Zn9Ti2Y in #166 was studied in ML-r²SCAN, where its G-modulus equals 64 GPa.
HgCu6Tb2Ba4O15 in #10 was studied in ML-r²SCAN, where its G-modulus equals 52 GPa.
CaBiOsO6 in P-31c was studied in ML-r²SCAN, where its G-modulus equals 42.2 GPa.
PuAl2CrB2W3 in #164 was studied in ML-r²SCAN, where its G-modulus equals 114 GPa.